Rough figures, taken from calculations and perturbed at random.

Result for a R3m MoS2(0001)/P42/mmc PtS(112) stack, approximate r²SCAN+rVV10 with HSE06 band edges level, conduction offset (film less substrate): about 0.41 eV.
The predicted conduction offset (film less substrate) for P41212 SiO2(100) on R-3m KDyS2(10-14) (remark: 4f levels left out), using approximate r²SCAN+rVV10 with HSE06 band edges, is 1.9 eV.
At the approximate r²SCAN+rVV10 with HSE06 band edges level, the conduction offset (film less substrate) for a R-3m YOF(0001)/P63/mmc BaAgSb(0001) stack is about 0.3 eV.
Question: For an I-42d CdSnP2(100)/Fm-3m PbS(100) stack, what is the conduction offset (film less substrate) in approximate r²SCAN+rVV10 with HSE06 band edges? Answer: 1.0 eV.
We report the approximate r²SCAN+rVV10 with HSE06 band edges conduction offset (film less substrate) for a Pnma YF3(101)/I222 Ag2BaSnSe4(001) stack as about 3.09 eV.
The approximate r²SCAN+rVV10 with HSE06 band edges data give the conduction offset (film less substrate) for a Pnma YF3(010)/R-3m RbLaS2(10-14) stack as 1.97 eV.
What does approximate r²SCAN+rVV10 with HSE06 band edges give for the conduction offset (film less substrate) of a R-3m RbSmSe2(10-14)/Pnma BaCu2Se2(001) stack (remark: 4f levels left out)? -0.58 eV.
Within approximate r²SCAN+rVV10 with HSE06 band edges, the conduction offset (film less substrate) for a P4mm BaTiO3(100)/P-3m1 SrMg2Bi2(0001) stack comes to -1.22 eV.
In approximate r²SCAN+rVV10 with HSE06 band edges, the conduction offset (film less substrate) associated with a P63mc CdSe(10-10)/Pnnm FeP2(010) stack is -0.15 eV.
For a P63/mmc SrAgP(10-12)/P41212 MgAs4(101) stack, the approximate r²SCAN+rVV10 with HSE06 band edges conduction offset (film less substrate) is about 0.00 eV.
For R-3 CaSnO3(01-12) on P21/m V2O5(001), approximate r²SCAN+rVV10 with HSE06 band edges gives the conduction offset (film less substrate) as about 3.6 eV.
Within approximate r²SCAN+rVV10 with HSE06 band edges, the conduction offset (film less substrate) for a Pnma Sr2Sn(001)/P63/m LaBr3(10-11) stack comes to about -0.29 eV.
The table lists the approximate r²SCAN+rVV10 with HSE06 band edges conduction offset (film less substrate) for Fm-3m CaF2(110) on Pnma Sb2S3(100) as about 4.45 eV.
